Cs₆Ge₂OS₆ [No. 14] / ML-r2SCAN+rVV10 / hole effective mass 14 mₑ
Bi₄ZnLi₂O₁₀ [No. 44] / ML-r2SCAN+rVV10 / hole effective mass 2.7 mₑ
Mn2V8Ge2S19 [Pmmn] / ML-r2SCAN+rVV10 / hole effective mass 5 mₑ
Ga₂SeS₂ [No. 109] / ML-r2SCAN+rVV10 / hole effective mass 1.8 mₑ
ZrP₂Te₈ [No. 118] / ML-r2SCAN+rVV10 / hole effective mass 0.9 mₑ
Cs₂CdI₄ (caesium tetraiodocadmate) [No. 11] / ML-r2SCAN+rVV10 / hole effective mass 1.3 mₑ
H₂₂C₂₉Se₂O₄ [No. 6] / ML-r2SCAN+rVV10 / hole effective mass 5 mₑ
BiCdSrH [No. 129] / ML-r2SCAN / hole effective mass 0.31 mₑ